Crystal; Space group; Functional; C44 [GPa]
C12H8CuN3O3S; P-1; ML-r²SCAN+rVV10; 8.9
rhombohedral Pd3Ca2Sb; R-3m; ML-DFT-r2SCAN; 24.1
tetragonal Ga4Au3Ir; P-42m; ML-DFT-r2SCAN; 38.2
tetragonal CuHfGe2; P4/nmm; ML-DFT-r2SCAN; 93.3
hexagonal Zr3C2Te; P63/mmc; ML-DFT-r2SCAN; 118.1
orthorhombic AuIr2Pd; Imma; ML-DFT-r2SCAN; 103.6
cubic Al5LiS8; F-43m; ML-r²SCAN+rVV10; 59.7
tetragonal CuIr3Ca2Si4; P-4m2; ML-DFT-r2SCAN; 56.9
orthorhombic CrInS3; Cmc21; ML-DFT-r2SCAN; 12.7
trigonal Nb2SrO6; P-31m; ML-DFT-r2SCAN; 37.2
rhombohedral Na4Te3; R-3m; ML-r²SCAN+rVV10; 8.7
monoclinic Cr5Fe3Si4Rh3; C2; ML-DFT-r2SCAN; 101.5
Ti5PtCo2; P-4m2; ML-DFT-r2SCAN; 49.9
monoclinic Hf3YS6; C2/m; ML-DFT-r2SCAN; 51.3
monoclinic InCs8Ge2N5; C2/m; ML-DFT-r2SCAN; 7.2
tetragonal Mg10NiPdSc2; P4/mmm; ML-DFT-r2SCAN; 51.4
trigonal Ga4In2Te15; P312; ML-r²SCAN+rVV10; 12.8
Ta2O3F3; Pmmn; ML-r²SCAN+U; 42.4
orthorhombic Pb5Sn2Zr3S15; Imm2; ML-DFT-r2SCAN; 21.5
triclinic Mo2Cu3O9; P-1; ML-DFT-r2SCAN; 24.3
orthorhombic TaBaRbS4; Pnma; ML-r²SCAN+rVV10; 9.7
tetragonal Mg2PrSi2; I4/mmm; ML-DFT-r2SCAN; 48.3
rhombohedral Ga4V3Ge; R-3m; ML-DFT-r2SCAN; 69.6
hexagonal InNb4AsC2; P-6m2; ML-DFT-r2SCAN; 138.1